Output of a DFT surrogate for materials that may not exist (not calculations):

At the ML-HSE06 level, Na2Mg3Ag4Ge3S12 in Cm shows an estimated VBM–CBM gap of 2.59 eV.
At the ML-r2SCAN+rVV10 level, Ag(001)/fluorite-type CeO2(111) (remark: this method failed a lab check) shows a work of separation of 0.93 J/m2.
At the ML-r2SCAN+rVV10 level, magnesium metasilicate (MgSiO3) in Cmcm shows a formation enthalpy of -2.95 eV per atom.
According to ML-r2SCAN+rVV10, tetragonal Ca4As2O(103)/tetragonal PtS(110) (remark: this method failed a lab check) has a work of separation of 1.66 J/m2.
At the ML-r2SCAN+U level, the (001) facet of Na2TlYF8 in Pmmm (from the bulk band edges) shows an E_vac − E_VBM of 8.08 eV.
At the ML-r2SCAN level, a V_Na^{0} center in NaUO2(TaO3)3 in R-3c (Na-rich chemical potentials) shows an E_f of 4.95 eV.
At the ML-PBEsol level, the (11-20) facet of MgRh3Si2 in P6/mmm shows an E_surf of 1.84 J/m2.
At the ML-RPBE level, the (001) facet of CaCu3Mn2Ir2O12 in C2/m shows a RPBE-calculated adsorption energy E_ads for CH3 of 0.06 eV.
At the ML-r2SCAN+rVV10 with HSE06 band edges level, CuZn(110)/TiO2(101) (anatase type) shows an E_c − E_F at the interface of 0.16 eV.
At the ML-r2SCAN level, Tl3Ni on amorphous HfO2 (remark: a learned potential made the glass; this method failed a lab check) shows an EWF of 3.87 eV.
According to ML-r2SCAN with HSE06 band edges, RhBi deposited on AlN(0001) (remark: this method failed a lab check) has an E_c − E_F at the interface of 2.10 eV.
At the ML-r2SCAN level, a-HfO2-SiO2-In2O3-Y2O3 (36.7 mol% SiO2, 11.2 mol% In2O3 and 7.1 mol% Y2O3, balance HfO2) (remark: a learned potential made the glass) shows a low-frequency dielectric constant of 12.8.
At the ML-HSE06+SOC level, CdTe/Cd0.875Mg0.125Se0.1875Te0.8125, strained to CdTe (001) (remark: this method failed a lab check) shows a barrier height for electrons going from the first layer to the second layer of -0.08 eV.
According to ML-r2SCAN+rVV10, cubic CuI(110)/rock-salt LiH(100) (remark: this method failed a lab check) has a work of separation of 0.24 J/m2.
At the ML-r2SCAN level, the (10-2) facet of CaCuF5 in C2/c (from the bulk band edges) shows an E_vac − E_VBM of 8.73 eV.
At the ML model of the study of adsorption in HSE06 (starting from r2SCAN's structures) level, the (10-10) facet of SrIrSn in P-62m shows an adsorption energy E_ads of COOH calculated with the HSE06 hybrid functional of -1.97 eV.